1. hexagonal Sr2PtSi3 (No. 194): ML-r2SCAN meta-GGA interband ε2 (3 eV) 12
2. Zr4In3 (P6/mmm): ML-r2SCAN meta-GGA interband ε2 (3 eV) 13
3. monoclinic Mg6RhNi (No. 8): ML-r2SCAN meta-GGA interband ε2 (3 eV) 11
4. tetragonal Ta4In9As2Pd36Au (No. 123): ML-r2SCAN meta-GGA interband ε2 (3 eV) 14
5. HfNbCo8Mo2 (R3m): ML-r2SCAN meta-GGA interband ε2 (3 eV) 22
6. hexagonal Ti4NiC2Bi (No. 187): ML-r2SCAN meta-GGA interband ε2 (3 eV) 16
7. monoclinic Zn2Sn2As3N (No. 5): ML-r2SCAN meta-GGA interband ε2 (3 eV) 10
8. hexagonal Sr5Cu4 (No. 193): ML-r2SCAN meta-GGA interband ε2 (3 eV) 4.5
9. tetragonal RhAl4Si (No. 141): ML-r2SCAN meta-GGA interband ε2 (3 eV) 23
10. monoclinic Y2TaAl22Au (No. 4): ML-r2SCAN meta-GGA interband ε2 (3 eV) 18
11. SrIrO3 (C2/c): ML-r2SCAN meta-GGA interband ε2 (3 eV) 3.5
12. hexagonal La3Ni2PdSi3 (No. 189): ML-r2SCAN meta-GGA interband ε2 (3 eV) 15
13. tetragonal Sc6NbC2O2 (No. 123): ML-r2SCAN meta-GGA interband ε2 (3 eV) 9
14. AuCoPd2 (P4/mmm): ML-r2SCAN meta-GGA interband ε2 (3 eV) 11
15. orthorhombic CoSeI (No. 59): ML-r²SCAN+rVV10 interband ε2 (3 eV) 8
16. tetragonal SrYSb (No. 127): ML-r²SCAN+rVV10 interband ε2 (3 eV) 11
17. hexagonal ScAgSi (No. 187): ML-r2SCAN meta-GGA interband ε2 (3 eV) 14
18. NiPdAl (P-62m): ML-r2SCAN meta-GGA interband ε2 (3 eV) 11
19. Ba2Rh3CoSb4 (P-4m2): ML-r2SCAN meta-GGA interband ε2 (3 eV) 6.9
20. AuSc4Se2S (P2/m): ML-r2SCAN meta-GGA interband ε2 (3 eV) 5.1
21. hexagonal Sc2RhSi3 (No. 194): ML-r2SCAN meta-GGA interband ε2 (3 eV) 15
22. rhombohedral GaGe3As8Ir12 (No. 166): ML-r2SCAN meta-GGA interband ε2 (3 eV) 16
23. La2ScIr4Sb3 (P-4m2): ML-r2SCAN meta-GGA interband ε2 (3 eV) 15
24. hexagonal InHfTa2Mg2 (No. 194): ML-r2SCAN meta-GGA interband ε2 (3 eV) 15